All values below are estimates from a machine-learned model of what the named method would give, not calculations or measurements. Some random noise has been added.

For reference, the ML-estimated HSE06 pair binding energy for N at an interstitial site as a nearest neighbour of one S atom in an interstitial position in bixbyite In2O3 (remark: all defects neutral) is 3.13 eV.
In the ML-estimated r2SCAN description of In on a host lattice site in the interfacial region of VSi2 (CrSi2 type)/Si(110) (remark: an idealized interface), the segregation energy (negative when the best interface site is more stable than a site inside the semiconductor) is about -1.42 eV.
The ML-estimated HSE06 association energy (energy released on pairing, with all species neutral) for the Ag interstitial and La occupying one Ge site on neighbouring sites in SiGe, ordered as zinc blende (the real alloy is random) is 2.28 eV.
Q: What is the ML-estimated HSE06 attachment energy (one extra neutral interstitial joining a neutral cluster, positive if bound) for a vacancy whose nearest neighbours include one Mg in silicon after capturing one Na atom in an interstitial position? A: about 2.2 eV.
The ML-estimated r2SCAN segregation energy (dopant energy at the best interface site minus that inside the semiconductor) for an extra Li atom between lattice sites where amorphous Al0.6Ti0.4O1.7 meets Si(001) (remark: an idealized interface; a learned potential made the glass) is -2.0 eV.
In ML-estimated HSE06, the defect-pair binding energy associated with the F interstitial and a substitutional Se atom on neighbouring sites in silicon (remark: all defects neutral) is 1.8 eV.
Turning to TiAl(101) bonded to TiSi-ended Mn5Si3-type Ti5Si3(0001) with a sheet density of 3.1e14 F atoms per cm² in between (remark: this method has passed no lab check, and failed one on pairs that react), the ML-estimated r2SCAN+rVV10 relaxed separation energy per unit area amounts to about 2.3 J/m2.
If you need the work of separation for a film of CuZn(110) on rock salt-type MgO(110) with 2.7 S atoms per square nanometre at the interface (remark: this method failed a lab check: a work of adhesion's change between two substrates), ML-estimated r2SCAN+rVV10 gives about 1.54 J/m2.
ML-estimated HSE06 predicts the neutral-pair binding energy for a complex of Sn substituting for Ga and one Ni atom in place of a host Ga atom at nearest-neighbour separation in Ga2O3 to be about 0.0 eV.
Using ML-estimated HSE06, we find that the defect binding energy (pair and separate parts all uncharged, positive means bound) for P on a host lattice site immediately neighbouring substitutional Re on the Ge site in Ge (Fd-3m) is 2.16 eV.
Estimated work of separation (relaxed separated slabs minus the joined interface, per unit area, with the impurity on its preferred side) for MoO2(010) (tugarinovite structure) coated with Sb(0001), with a sheet density of 1.1e15 Si atoms per cm² at the boundary (remark: this method has passed no lab check, and failed one on pairs that react) (ML-estimated r2SCAN+rVV10): 0.4 J/m2.
The bulk-to-interface segregation energy that ML-estimated r2SCAN assigns to Mo2C on SiGe(001) with an interstitial Ti atom at the interface (remark: an idealized interface) is -2.9 eV.
In ML-estimated r2SCAN, the segregation energy per dopant atom associated with one Mg atom in place of a host Ge atom at the boundary between Ge(110) and a film of HfGe (remark: an idealized interface) is about -1.47 eV.
